These calculated values have been blurred a little, so none is exact

## 4H-silicon carbide, Al-O pair (Al_Si–O_C)
approximate HSE results
(0/1+) CTL above the VBM: 2.5 eV

## baddeleyite-type hafnia, Ca-N pair (Ca_Hf–N_O)
approximate HSE results
(2+/3+) CTL above the VBM: 1.07 eV